Machine-learning estimates, not calculations

compound & space group & system & method & result \\
\hline
3C-SiC & - & one Sr atom in place of a host C atom adjacent to one Hf atom in place of a host C atom & ML-estimated HSE06 & binding energy (positive if they attract) (Hf_C(+1) + Sr_C(0) → Hf_C–Sr_C(+1)) 1.49 eV \\
monoclinic HfO2 & - & nearest-neighbour pair of S occupying one O site and Y substituting for Hf & estimated HSE06 & binding energy associated with S_O(+6) + Y_Hf(-1) → S_O–Y_Hf(+5) 1.65 eV \\
α-GaN & - & first-neighbour pair formed by a single Cu interstitial and a single N interstitial & ML-HSE06 & reaction energy gain for Cu_i(+2) + N_i(+1) → Cu_i–N_i(+3) -0.67 eV \\
monoclinic ZrO2 & P21/c & complex of a Sr atom occupying a Zr site and an extra, interstitial K atom & ML-HSE06 & binding energy (positive if they attract) (between neutral defects) 4.11 eV \\
diamond & - & Ni atom at an interstitial site beside an extra, interstitial Na atom & surrogate HSE06 & fixed-charge binding energy (q = +1) 0.38 eV \\
c-In2O3 & - & complex of an Al_In substitution and phosphorus on the indium site & ML-predicted HSE06 & binding energy (positive if they attract) (between neutral defects) 0.24 eV \\
diamond-cubic Ge & Fd-3m & As on Ge's site next to vanadium (V, which isn't a vacancy) on Ge's site & ML-predicted HSE06 & E_bind (isolated defects minus complex) for Fermi level at the conduction band minimum 0.74 eV \\
zinc-blende GaAs & F-43m & complex of substitutional Re on the Ga site and the Ni interstitial at nearest-neighbour separation & ML-predicted HSE06 & complex binding energy with E_F at the conduction band's bottom 0.4 eV \\
2H-AlN & - & Sn on Al's site next to Ta on Al's site & ML-estimated HSE06 & binding energy of the complex formed via Sn_Al(+1) + Ta_Al(+1) → Sn_Al–Ta_Al(+2) -0.39 eV \\
h-BN & - & Ga on B's site next to a vacancy of N & ML-estimated HSE06 & binding energy (positive if they attract) (Fermi level at the conduction band's bottom) 3.16 eV \\
bulk 2H-MoS2 & - & Se on S's site next to interstitial O & estimated HSE06 & binding energy for all-neutral constituents -0.07 eV \\
rock-salt MgO & - & N on O's site next to P on O's site & estimated HSE06 & binding energy of the neutral pair 1.45 eV \\